Estimates, from a fitted model

# ML-estimated band gap [electron-volts]; ML-estimated formation enthalpy [eV/atom]
CeCd3As3 | 0.39, -0.58
B$_{2}$MnO$_{6}$Zn [P2$_{1}$/c] | 2.37, -2.24
Sc$_{2}$NiO$_{4}$ [Fd$\bar{3}$m] | 3.33, -3.12
ZnPtO3 | 2.07, -1.08
CuBaSiS$_{4}$ | 2.94, -1.30
Cs$_{3}$Sb$_{0.36}$Bi$_{1.64}$Cl$_{9}$ | 2.96, -1.61
Ho3Sc5Sn4O20 | 4.65, -3.21
Ca4V2(Se2O7)3 | 3.07, -1.94
CdPd2F6 | 3.15, -1.86
KDyO2 [R-3m] | 5.77, -3.08
Y$_{4}$C$_{2.92}$B$_{0.08}$ | 0.92, -0.53
Ge$_{0.99}$Si$_{0.01}$S | 1.63, -0.37
PdAg$_{3}$KCl$_{6}$ | 1.84, -0.93
Hf$_{0.96}$Mn$_{0.04}$S$_{2}$ | 2.04, -1.74
Ga$_{2}$AgSbTe$_{2}$ | 0.74, -0.28
InH6O3F3 [P21/c] | 6.30, -1.57
BeBa$_{2}$As$_{2}$ | 1.14, -1.02
Na$_{0.9}$Li$_{0.1}$BiSe$_{2}$ | 0.61, -0.71
Sr2La5Ti6AlO23 | 3.73, -3.55
Sm$_{4}$Sb$_{3}$H$_{3}$S$_{12}$ | 2.00, -1.20
Ho$_{0.25}$AgBi$_{0.75}$PbSe$_{3}$ | 0.53, -0.49
O$_{4}$PW | 2.12, -2.19
IrNiSrO$_{6}$ | 0.45, -1.34
Hg$_{2}$SbN$_{3}$ | 0.96, 0.42
KGd$_{0.4}$Sm$_{0.6}$Se$_{2}$ [R$\bar{3}$m] | 2.91, -1.98
Ti$_{2}$Na$_{3}$P$_{5}$S$_{18}$ | 1.89, -0.77
SnIn$_{2}$Li$_{2}$Se$_{6}$ | 2.06, -0.80
Ba$_{6}$Sb$_{2}$P$_{4}$O$_{19}$ | 4.10, -2.91
CdSbSe$_{2}$I | 1.70, -0.44
K$_{2}$HgSn$_{2}$Se$_{6}$ [P4/ncc] | 1.78, -0.71
CuIn$_{0.85}$Al$_{0.15}$Se$_{2}$ | 1.17, -0.56
CuSbPbS0.3Se2.7 | 0.89, -0.34